Estimates, from a fitted model

# ML-estimated energy gap [eV]; ML-estimated temperature of fusion [K]; ML-estimated bulk modulus [GPa]; ML-estimated Debye temperature θ_D [K]
CsTbSe2 (R-3m) | 2.94 1720 38.7 204
thulium aluminum oxide (TmAlO3) | 7.90 2197 211 602
As2Li2O8Ti | 3.50 1153 62 479
PbZn(SeO3)2 | 4.16 938 41.8 253
Cl0.41Ag0.59AlO2 | 3.71 1504 105 416
lithium aluminum gallium telluride (LiAl0.2Ga0.8Te2) | 2.12 967 31.2 194
InKO6Si2 | 5.25 1764 86 505
LuAgS2 | 2.56 1520 66 213
Li2BaSiSe4 | 3.21 1306 37.6 232
Nd4O4Te3 (C2/m) | 1.57 1920 76 247
titanium gallium copper selenide (Ti0.1Ga0.9CuSe2) | 1.62 1235 66 258
Ba5Hf3.95Zr0.05S13 | 1.58 1879 72 272
Ge0.91Sn0.09 | 0.49 878 72 335
PbCu0.65Sr0.35TeF | 1.21 1101 47.0 177
BaMgSe4Si (Fdd2) | 3.27 1323 32.5 210
copper cobalt lead oxide (Cu1.84Co0.16PbO2) | 1.74 1131 60 210